| Formula | Symmetry | System | Method | Remark | Result |
|---|---|---|---|---|---|
| interface between Ni(111) and scheelite-structured CaWO4(112) | - | - | ML-r2SCAN+rVV10 | this method failed a lab check | ideal work of separation (W_sep) 0.9 J/m2 |
| interface between Au(111) and M′-fergusonite-structured YTaO4(010) | - | - | ML-r2SCAN+rVV10 with HSE06 band edges | - | electron Schottky barrier 1.9 eV |
| Ba2Mg3F10 | C2/m, #12 | Au_Mg center, in the growth that favours it most | ML-r2SCAN with HSE06 band edges | further charges may be stable | ΔH_f (E_F = E_VBM + E_g/2) 1.3 eV |
| fcc copper | - | dilute Rh impurity | ML-DFT-r2SCAN | - | enthalpy of solution from the pure element 0.0 eV |
| Sr2Zn | C2/m, #12 | - | ML-r2SCAN+rVV10 | - | shear modulus G 9 GPa |
| MnCoNaRbSe₃ | Pccn | sodium-on-cobalt antisite, in the growth limit that most favours this defect | ML-r2SCAN+rVV10 with HSE06 band edges | further charges may be stable | ΔH_f (E_F = E_VBM + E_g/2) 0.7 eV |
| ErFe6Ga6 | Immm | (103) surface | ML-DFT-r2SCAN | - | surface formation energy 1.8 J/m2 |
| Pt3Cu3In2 | Pmmm, #47 | (111) surface | ML-DFT-r2SCAN | - | surface formation energy 1.4 J/m2 |
| amorphous Al56Si35Fe9 oxide | - | - | ML-DFT-r2SCAN | a learned potential made the glass | formation energy per atom (ΔE_f) -3.0 eV per atom |
| AuAl2 on Ge(110) | - | - | ML-r2SCAN with HSE06 band edges | this method failed a lab check | electron Schottky barrier 0.7 eV |
| Sc7IrN16 | Amm2, #38 | - | ML-DFT-HSE06 | - | predicted E_gap 0.3 eV |
| In2PTe | R-3m, #166 | - | ML-r2SCAN+rVV10 | - | predicted E_gap 0.0 eV |
| interface between Li(110) and B-terminated aluminium diboride-structured AlB2(0001) | - | - | ML-r2SCAN+rVV10 | this method failed a lab check | ideal work of separation (W_sep) 3.1 J/m2 |
| RbMnCl2F | P4/mmm, #123 | at 300 K | ML-r2SCAN+U | - | phonon thermal conductivity of the isotopically pure crystal 1.6 W/mK |
| InNbO4 | P2/c | neutral O vacancy, O-rich | ML-DFT-r2SCAN | - | formation enthalpy 4.9 eV |
| ZnTi5Se8 | F-43m | - | ML-DFT-HSE06 | - | predicted E_gap 0.8 eV |
| Ba5Pt2Au | Cmcm, #63 | (010) surface | ML-DFT-PBEsol | - | surface formation energy 0.3 J/m2 |
| AlCrF6 | R-3m, #166 | - | ML-r2SCAN+U | - | effective mass of a hole (m*_h) 11 m0 |
| ZrNCl monolayer/IrTe2 interface | - | - | ML-r2SCAN+rVV10 | - | unrelaxed W_sep 0.2 J/m2 |
| Sc2S3(001)/MgTiO3(01-12) heterojunction | - | - | ML-r2SCAN+rVV10 with HSE06 band edges | - | valence band lineup (film measured from the substrate) 2.4 eV |
| amorphous SiO2/HfO2 stack with an oxide layer whose cations are 75% molybdenum and 25% cesium | - | - | ML-DFT-r2SCAN | a learned potential made the glass; this method failed a lab check; the HfO2 is largely crystalline | ΔV_T -0.92 V |
| PaHfMoO6 | P-31c, #163 | - | ML-r2SCAN+U | - | shear modulus G 72 GPa |
| C8H12CdN8O4 | P1, #1 | - | ML-DFT-HSE06 | - | high-frequency dielectric constant ε_∞ 2.6 |
| Al-Ti-Si-O glass (cation ratio Al:Ti:Si = 47:31:22) | - | - | ML-r2SCAN with HSE06's shift | a learned potential made the glass; this method failed a lab check | predicted optical band gap (Tauc) 4.4 eV |
| Hf7TeO16 | Pc | (101) surface | ML-DFT-r2SCAN | - | E_ads of H2O (r2SCAN) -1.2 eV |
| Cu2CdSiTe2S2 | Fmm2, #42 | Mg_Cu center, in the growth that favours it most | ML-r2SCAN with HSE06 band edges | further charges may be stable | ΔH_f (E_F = E_VBM + E_g/2) 1.0 eV |
| monolayer ZrSe2 on As(0001) | - | - | ML-r2SCAN+rVV10 | - | unrelaxed W_sep 0.3 J/m2 |
| LiFeGeO4 | Imma | - | ML-DFT-HSE06 | - | predicted E_gap 3.4 eV |
| amorphous Si8In6Se74Te12 | - | - | ML-r2SCAN+rVV10 | a learned potential made the glass | volumetric mass density 4.5 g/cm^3 |
| amorphous Al87La13 oxynitride with 50% N | - | - | ML-r2SCAN+rVV10 | a learned potential made the glass | volumetric mass density 3.7 g/cm^3 |
| monolayer BiOBr on PtTe | - | - | ML-r2SCAN+rVV10 | - | unrelaxed W_sep 0.2 J/m2 |
| La2Ce2H | P4/mmm, #123 | La–Ce antisite pair, charge: 0 | ML-r2SCAN+rVV10 | - | energy cost of swapping two nearby atoms 0.1 eV |